Estimated by a model fitted to DFT

Crystal & System & Theory & Remark & Result \\
\hline
α-Al2O3 & I on interstitial sites, q = +1 & ML-estimated r2SCAN & - & migration enthalpy 1.78 eV \\
rutile GeO2 & Mg on the Ge sublattice and substitutional N on the O site on neighbouring sites & ML-predicted HSE06 & shallow levels aren't counted & transition level above valence band (+1/0) 1.53 eV \\